At the ML-r²SCAN+rVV10 level, Rb$_{2}$Mg$_{3}$Te$_{4}$ (#72) (remark: without LO-TO splitting) shows a maximum zone-center phonon frequency (no LO-TO splitting) of 309 1/cm.
At the ML-r²SCAN+U level, Mg$_{2}$NiO$_{4}$ (#91) (remark: without LO-TO splitting) shows a maximum zone-center phonon frequency (no LO-TO splitting) of 688 1/cm.
At the ML-r²SCAN+U level, Cu$_{2}$MnTiO$_{4}$ (#10) (remark: without LO-TO splitting) shows a maximum zone-center phonon frequency (no LO-TO splitting) of 704 1/cm.
At the ML-r²SCAN+rVV10 level, ScZr2N3I2 (R3m) (remark: without LO-TO splitting) shows a maximum zone-center phonon frequency (no LO-TO splitting) of 643 1/cm.
According to ML-r²SCAN+U, CdAu$_{2}$O$_{4}$ (#227) (remark: without LO-TO splitting) has a maximum zone-center phonon frequency (no LO-TO splitting) of 636 1/cm.
According to ML-r²SCAN, Mg$_{2}$BiRhO$_{8}$ (#160) (remark: without LO-TO splitting) has a maximum zone-center phonon frequency (no LO-TO splitting) of 733 1/cm.
According to ML-r²SCAN, SrScRhSe$_{2}$O$_{2}$ (#11) (remark: without LO-TO splitting) has a maximum zone-center phonon frequency (no LO-TO splitting) of 602 1/cm.
At the ML-r²SCAN+U level, Al$_{2}$(TeO$_{3}$)$_{3}$ (#176) (remark: without LO-TO splitting) shows a maximum zone-center phonon frequency (no LO-TO splitting) of 899 1/cm.